La4MnGa12 (space group Im-3m)
functional: ML-r2SCAN meta-GGA
plasma frequency: 3.67 eV

Sc5CoS4 (space group I4/m, tetragonal)
functional: ML-r2SCAN meta-GGA
plasma frequency: 1.58 eV

Pd20U3Si6 (space group Fm-3m, cubic)
functional: ML-r2SCAN meta-GGA
plasma frequency: 1.95 eV

La2Rh4ZnTe3 (space group Cm)
functional: ML-r2SCAN meta-GGA
plasma frequency: 2.37 eV